Machine-learning estimates, not calculations

Zn(0001) on HfO2(111) (baddeleyite structure) | estimated r2SCAN+rVV10 (remark: this method failed a lab check: a work of adhesion's change between two substrates) | separation work: 0.6 J/m²
cubic Co(100)/orthorhombic MgSiN2(100) interface | estimated r2SCAN+rVV10 (remark: this method failed a lab check: work of separation) | ideal work of separation (W_sep): 2.3 J/m²
trigonal Ho2O2Se(0001)/rhombohedral Bi2Te2S(0001) interface | estimated r2SCAN+rVV10 | ideal work of separation (W_sep): 0.3 J/m²
tetragonal Ti2N(210)/tetragonal TaNi2(001) interface | estimated r2SCAN+rVV10 | ideal work of separation (W_sep): 4.1 J/m²
cubic C(110)/cubic SrO(100) interface | estimated r2SCAN+rVV10 | ideal work of separation (W_sep): 0.7 J/m²
C2/m Ni3Sn4(20-1) on Pm-3n V3Sn(110) | estimated r2SCAN+rVV10 | ideal work of separation (W_sep): 3.9 J/m²
tetragonal TaAs(001)/orthorhombic SrSi6N8(100) interface | estimated r2SCAN+rVV10 (remark: this method failed a lab check: work of separation) | ideal work of separation (W_sep): 3.7 J/m²
hexagonal LiPd(10-10)/cubic VIr3(100) interface | estimated r2SCAN+rVV10 | ideal work of separation (W_sep): 4.7 J/m²